crystal  symmetry  method  result
spinel In2MnO4  -  ML-r2SCAN meta-GGA  wavenumber ν̃ of the most intense IR line 340 1/cm
KGa(SO4)2  C2/m  ML-r2SCAN shifted to the HSE06 gap  birefringence at 589 nm 0.0201